Surrogate-model predictions

| compound | symmetry | case | functional | remark | result |
|---|---|---|---|---|---|
| ordered Hf₀.₅Zr₀.₅O₂ | Pc | Mnᵢ–Ti_Hf pair, ordered alloy | estimated hybrid DFT (HSE06) | shallow levels aren't counted | (3+/2+) CTL above the VBM 2.32 eV |
| alpha-quartz SiO₂ | - | Feᵢ–Crᵢ pair | ML-estimated hybrid DFT (HSE06) | shallow levels aren't counted | (0/-) CTL above the VBM 7.24 eV |
| monoclinic ZrO₂ | P2₁/c | Sb_Zr–La_Zr pair | surrogate hybrid DFT (HSE06) | - | pair binding energy (positive = bound) for neutral pair from neutral constituents 3.54 eV |
| rutile GeO2 | P42/mnm | Ag on Ge's site next to Ga on Ge's site | ML-predicted hybrid DFT (HSE06) | shallow levels aren't counted | (0/-) CTL above the VBM 0.82 eV |
| InP | - | Cᵢ–Mg_In pair | estimated hybrid DFT (HSE06) | - | pair binding energy (positive = bound) for neutral pair from neutral constituents 1.46 eV |
| c-BN | - | Ti_B–P_N pair | ML-estimated hybrid DFT (HSE06) | shallow levels aren't counted | (0/-) CTL above the VBM 4.84 eV |
| α-Al2O3 | R-3c | B on Al's site next to Ba on Al's site | estimated hybrid DFT (HSE06) | - | pair binding energy (positive = bound) for B_Al• + Ba_Al• -> (B_Al–Ba_Al)•• 1.24 eV |
| C-type Sc₂O₃ | - | Cᵢ–Mg_Sc pair | surrogate hybrid DFT (HSE06) | - | pair binding energy (positive = bound) for Mg_Sc′ + Cᵢ• -> (Mg_Sc–Cᵢ)× 0.79 eV |
| GaN | - | Beᵢ–Ti_Ga pair | ML-hybrid DFT (HSE06) | - | pair binding energy (positive = bound) for neutral pair from neutral constituents 0.68 eV |
| GaP | - | interstitial Ge diffusion, +4 charge state | ML-DFT (r2SCAN) | - | migration barrier 1.86 eV |
| C | Fd3̄m | interstitial Zn diffusion, diamond-cubic, +2 charge state | estimated DFT (r2SCAN) | - | migration barrier 1.34 eV |
| BAs | F-43m | Zr migration by the vacancy mechanism, zinc-blende, on B's site, paired with a vacancy of B, charge -1 | ML-estimated hybrid DFT (HSE06) | - | migration barrier 3.88 eV |
| LiTaO₃ | R3c | interstitial Sn diffusion, rhombohedral, +4 charge state | ML-estimated DFT (r2SCAN) | - | migration barrier 3.12 eV |
| InGaZnO₄ | P2/m | Ge_Zn–F_O pair, ordered alloy | ML-predicted hybrid DFT (HSE06) | shallow levels aren't counted | (3+/+) CTL above the VBM 2.76 eV |
| beta-Ga₂O₃ | - | V_O–Mo_Ga pair | estimated hybrid DFT (HSE06) | - | pair binding energy (positive = bound) for Fermi level at the host's own trapped hole's level -1.85 eV |
| SnO | P4/nmm | interstitial N diffusion, tetragonal, -3 charge state | ML-DFT (r2SCAN) | - | migration barrier 1.32 eV |
| monoclinic HfO2 | P21/c | As on Hf's site next to Sr on Hf's site | surrogate hybrid DFT (HSE06) | shallow levels aren't counted | (-/3-) CTL above the VBM 3.8 eV |
| SiC | P6₃mc | interstitial Ni diffusion, 4H, +2 charge state | surrogate hybrid DFT (HSE06) | - | migration barrier 2.44 eV |
| Si | - | Niᵢ–Naᵢ pair | ML-predicted hybrid DFT (HSE06) | - | pair binding energy (positive = bound) for Naᵢ• + Niᵢ× -> (Naᵢ–Niᵢ)• 0.06 eV |
| HfSiO₄ | I4₁/amd | Y_Si–La_Hf pair | ML-hybrid DFT (HSE06) | - | pair binding energy (positive = bound) for neutral pair from neutral constituents 0.66 eV |
| GaAs | - | Sn_Ga–Re_Ga pair | ML-hybrid DFT (HSE06) | shallow levels aren't counted | (2+/+) CTL above the VBM 0.36 eV |
| wurtzite ZnO | P63mc | I on O's site next to a vacancy of Zn | estimated hybrid DFT (HSE06) | shallow levels aren't counted | (0/-) CTL below the CBM 1.02 eV |
| AlN | - | Coᵢ–Sn_Al pair | surrogate hybrid DFT (HSE06) | - | pair binding energy (positive = bound) for neutral pair from neutral constituents 1.58 eV |
| ordered In₀.₅Ga₀.₅As | P4̄m2 | interstitial W diffusion, ordered zinc-blende, neutral | ML-DFT (r2SCAN) | - | migration barrier 0.78 eV |
| MgO | - | Hᵢ–Beᵢ pair | ML-hybrid DFT (HSE06) | - | pair binding energy (positive = bound) for Beᵢ× + Hᵢ′ -> (Beᵢ–Hᵢ)′ 0.62 eV |
| TiN | - | diffusion of N-site Co via N vacancies | surrogate DFT (r2SCAN) | - | migration barrier 3.55 eV |
| bixbyite In2O3 | Ia-3 | Cl on O's site next to interstitial In | estimated hybrid DFT (HSE06) | shallow levels aren't counted | (4+/2+) CTL above the VBM 2.16 eV |
| zinc-blende AlAs | F-43m | Cl on As's site next to interstitial Fe | surrogate hybrid DFT (HSE06) | shallow levels aren't counted | (2+/+) CTL above the VBM 1.24 eV |
| Ge | - | interstitial Te diffusion, +2 charge state | ML-estimated DFT (r2SCAN) | - | migration barrier 1.47 eV |
| NiSi2 | Fm-3m | Mg migration by the vacancy mechanism, fluorite-type, on Si's site, paired with a vacancy of Si | ML-predicted DFT (r2SCAN) | - | migration barrier 1.95 eV |
| β-Si3N4 | P63/m | Ga on Si's site next to Sc on Si's site | surrogate hybrid DFT (HSE06) | - | pair binding energy (positive = bound) for Ga_Si′ + Sc_Si′ -> (Ga_Si–Sc_Si)′′ -0.71 eV |